Surrogate-model predictions

crystal & symmetry & case & functional & migration barrier [eV] \\
\hline
4H-SiC & P6$_{3}$mc & V$_{C}$-mediated Mo$_{C}$ diffusion, neutral & ML-HSE & 5.23 \\